# A fitted model's guesses for known or invented materials (not calculations)

| Crystal | Space group | Method | CBM effective mass [m0] |
|---|---|---|---|
| BiMoBrOF3 | P-1 | ML-r2SCAN+U | 0.82 |